Neural-network predictions for known or invented materials (not simulated directly).

Q: What does ML-r2SCAN meta-GGA give for P in Cu at 900 K?
A: The Gibbs free energy of grain boundary segregation is -0.83 eV.

Q: What does ML-r2SCAN+rVV10 give for glassy GaTeSe (atomic ratio Ga:Te:Se = 4:33:63) (remark: a learned potential made the glass)?
A: The ρ is 4.88 g/cm^3.

Task: estimate the ML-r2SCAN+rVV10 result for amorphous Sn31In28Al21Pb20 oxide (remark: a learned potential made the glass).
Answer: modulus of elasticity 88 GPa

Task: estimate the ML-r2SCAN meta-GGA result for Pb2CaO3 (100) (Pnma, orthorhombic).
Answer: ionisation energy 4.70 eV

Task: estimate the ML-DFT (PBEsol) result for Ir2Ca (Fd-3m, cubic).
Answer: bulk elastic modulus 187 GPa

Q: What does ML-r2SCAN+rVV10 give for Ce2Tl3LiSe6 (C2/m, monoclinic)?
A: The estimated bandgap is 0.56 eV.

Task: estimate the ML-r2SCAN+U and HSE06 result for Fe2Mo2O7 (C2/m).
Answer: ε_inf 5.62

Task: estimate the ML-r2SCAN meta-GGA result for Y4N3 (R-3m, rhombohedral) (remark: without LO-TO splitting).
Answer: highest Γ-point phonon frequency 486 1/cm

Task: estimate the ML-r2SCAN+rVV10 result for Fm-3m Au(100) on R-3c InF3(01-12) (remark: this method failed a lab check).
Answer: interface separation energy 0.55 J/m2

Q: What does ML-r2SCAN+rVV10 with HSE06 band edges give for Al(111) in contact with NaTaO3(010)?
A: The barrier height ΦBn is 0.04 eV.

Q: What does ML-r2SCAN+rVV10 with HSE06 band edges give for monolayer BiOCl on VN(100) (remark: this method failed a lab check)?
A: The barrier height ΦBn is -0.39 eV.

Task: estimate the ML-r2SCAN meta-GGA result for GaP2NO4 (Pca21, orthorhombic).
Answer: hole effective mass mh* 2.42 m_0

Task: estimate the ML-r2SCAN+rVV10 result for glassy Sn20.4Ba9.1Al8.3O62.3 (remark: a learned potential made the glass).
Answer: ρ 5.55 g/cm^3

Task: estimate the ML-r2SCAN+rVV10 result for Na(110) in contact with β-gallia-structured Ga2O3(100) (remark: this method failed a lab check).
Answer: work of interfacial separation per unit area 0.73 J/m2

Task: estimate the ML-r2SCAN+rVV10 result for glassy La40.1Hf2.6O41.3N16 (remark: a learned potential made the glass).
Answer: modulus of elasticity 72 GPa

Q: What does ML-r2SCAN+rVV10 give for Ra5Sb2O2 (102) (P4/mmm, tetragonal)?
A: The ionisation energy is 2.14 eV.

Task: estimate the ML-HSE06 with spin–orbit coupling result for Si0.46875Ge0.4375Sn0.09375/Si0.9375Sn0.0625 on Si(001) (remark: this method failed a lab check).
Answer: valence band lineup (first layer measured from the second layer) 0.53 eV

Task: estimate the ML-r2SCAN+rVV10 result for a film of InP(110) (F-43m) on Sr2NBr(10-14) (R-3m) (remark: this method failed a lab check).
Answer: interface separation energy 0.76 J/m2

Task: estimate the ML-r2SCAN+rVV10 result for glassy Ga14.8In12.3W8.1O64.9 (remark: a learned potential made the glass).
Answer: formation energy per atom -2.00 eV atom⁻¹

Q: What does an ML model of the study of adsorption in HSE06+D4 (starting from r2SCAN+rVV10's structures) give for Ga16CdZn7O32 (001) (P1, triclinic)?
A: The adsorption energy ΔE_S calculated with HSE06+D4 is 0.76 eV.

Q: What does ML-r2SCAN+rVV10 give for glassy In17.8Sn10.4Ge6.7Zn2.2O63 (remark: a learned potential made the glass)?
A: The ρ is 6.33 g/cm^3.

Q: What does ML-r2SCAN+rVV10 give for a film of HfC(100) (Fm-3m) on PdCoO2(0001) (R-3m), lattice match 3 (remark: this method failed a lab check)?
A: The interface separation energy is 3.92 J/m2.

Task: estimate the ML-r2SCAN meta-GGA result for glassy GeTeS (atomic ratio Ge:Te:S = 28:23:49) (remark: a learned potential made the glass).
Answer: ε(0) 9.3

Q: What does ML-HSE06 with spin–orbit coupling give for the junction between ZnSe and HgxZn1−xSe (x = 0.125), coherently strained to (001)-oriented GaAs (remark: this method failed a lab check)?
A: The conduction band lineup (second layer measured from the first layer) is -0.33 eV.

Q: What does ML-r2SCAN meta-GGA give for Cu2LaCa2 (R-3m, rhombohedral)?
A: The Drude plasma frequency is 3.07 eV.

Q: What does ML-r2SCAN+rVV10 give for C9H9N3O2S2 (P-1, triclinic)?
A: The E_form is -0.12 eV atom⁻¹.

Q: What does ML-r2SCAN meta-GGA give for Cu2YLaO2S2 (P4mm, tetragonal)?
A: The static dielectric constant ε0 is 21.2.

Task: estimate the ML model of the study of adsorption in HSE06+D4 (starting from r2SCAN+rVV10's structures) result for FeRu (001) (Pnma, orthorhombic).
Answer: adsorption energy ΔE_S calculated with HSE06+D4 -2.66 eV

Q: What does ML-HSE06 hybrid DFT give for the (111) face of calcium fluoride (CaF2) (Pa-3, cubic) (from the bulk band edges)?
A: The ionisation energy is 9.84 eV.

Q: What does ML-r2SCAN with HSE06's shift give for glassy La19.8Sc9.9Mg5.8Al5.8O58.8 (remark: a learned potential made the glass; this method failed a lab check)?
A: The estimated Tauc band gap is 5.31 eV.

Q: What does ML-r2SCAN meta-GGA give for NiHf2Si (P21/m, monoclinic)?
A: The room-temperature resistivity is 42.7 μΩ·cm.

Q: What does ML-HSE06 with spin–orbit coupling give for the junction between AlxGa1−xAs (x = 0.125) and In0.25Al0.6875Ga0.0625As, coherently strained to (001)-oriented GaAs (remark: this method failed a lab check)?
A: The valence band lineup (first layer measured from the second layer) is 0.22 eV.